Formula, Symmetry, Method, Result
orthorhombic Ho6Co2Al, "Immm, orthorhombic", ML-r2SCAN, bulk over shear modulus 1.83
triclinic C11H19Cl2NO3IS2, "P-1, triclinic", ML-r²SCAN+rVV10 shifted to the HSE06 gap, efficiency of an ideal solar cell 0.5 μm thick by direct absorption 0.4 %
cubic CsGaSe2, "Fd-3m, cubic", ML-r²SCAN+rVV10, formation energy with spin-orbit coupling -1.11 eV/atom
Cs8Li4InSi6Ag4, I-43d, ML-r2SCAN, reflectance (dip in reflectance) 27.8 %